Estimated by a model fitted to DFT

Compound; Symmetry; Case; Functional; Long-range migration barrier [eV]
SiO2; P3221; Al_i with charge 0, α-quartz; ML-predicted r2SCAN; 0.92